Neural-network predictions for possibly hypothetical materials (not simulated directly):

ML-r2SCAN predicts that RbBrF6 [R-3] has a widest phononic band gap of 123 cm^-1.

ML-r2SCAN predicts that rhombohedral Ba1 Bi1 F6 [R-3m] has a widest phononic band gap of 41 cm^-1.

ML-r²SCAN+rVV10 gives trigonal I2 Yb1 [P-3m1] a widest phononic band gap of 9 cm^-1.

ML-r²SCAN+rVV10 predicts that trigonal Au3 Cs1 Se2 [P-3m1] has a widest phononic band gap of 76 cm^-1.

ML-r2SCAN predicts that Cd4IrO6 [R-3c] has a widest phononic band gap of 29 cm^-1.

ML-r2SCAN predicts that monoclinic Mg2 O7 V2 [C2/c] has a widest phononic band gap of 111 cm^-1.

ML-r2SCAN gives Be2Ti3O8 [C2/m] a widest phononic band gap of 2 cm^-1.

ML-r²SCAN+U predicts that La2Gd2Ti3Cu3O15 [P-1] has a widest phononic band gap of 14 cm^-1.

ML-r2SCAN gives hexagonal Am1 Ba2 Te4 [P6/mmm] a widest phononic band gap of 11 cm^-1.

ML-r²SCAN+rVV10 gives monoclinic Ag2 Ba2 Np1 S5 [C2/m] a widest phononic band gap of 17 cm^-1.

ML-r2SCAN gives Tl3VRuW2O14 [P42/nnm] a widest phononic band gap of 31 cm^-1.

ML-r²SCAN+rVV10 gives cubic Se4 Ta1 Tl3 [I-43m] a widest phononic band gap of 145 cm^-1.